These calculated values have been blurred a little, so none is exact.

As for P substituting for As at the Al0.5Ga0.5As/GaAs(001) heterointerface (1.56×10¹⁴ per cm²), the energy for As-site substitution in the second Al0.5Ga0.5As atomic layer with respect to the main interfacial site with approximate r²SCAN comes out at about 0.00 eV.
We report the approximate HSE06 energy of the interstitial configuration at the interface, measured from the primary interface site for Cu_i at the Al0.25Ga0.75As/GaAs(001) heterointerface (1.56×10¹⁴ per cm²) as about 0.00 eV.
System: a substitutional Mg impurity (Ge or Si site) at the Si0.75Ge0.25-on-Si(110) interface (1.19×10¹⁴ per cm²) (remark: another sort of site lies lower; the alloy is an ordered stand-in); functional: approximate r²SCAN; energy for Ge-site substitution in the Si0.75Ge0.25 interior with respect to the main interfacial site: about 0.0 eV.
If approximate r²SCAN is used for interstitial O at the Ge/Si(001) interface (1.69×10¹⁴ per cm²) (remark: a nearly equal site gives another shift), the resulting energy of the interstitial configuration at the interface, measured from the primary interface site is 0.0 eV.
For the energy for Al-site substitution in the In0.5Al0.5As interior with respect to the main interfacial site for an interfacial Ge impurity occupying the Al, Ga or In site in the In0.5Al0.5As-on-In0.5Ga0.5As(001) heterostructure (1.44×10¹⁴ per cm²), the approximate r²SCAN value is about 0.12 eV.
For the impurity energy on the Al sublattice in the first atomic plane of AlAs, referenced to the principal interfacial site for Ge substituting for Al or Ga at the AlAs/GaAs(001) interface (1.56×10¹⁴ per cm²), the approximate HSE06 value is 0.0 eV.
